1. Sr8Ca3GeSb5As3 (#25): ML-r2SCAN and r2SCAN+rVV10 total (electronic + ionic) dielectric constant 17.6
2. Cs2(NO3)Br (#44): ML-DFT (r2SCAN) total (electronic + ionic) dielectric constant 5.53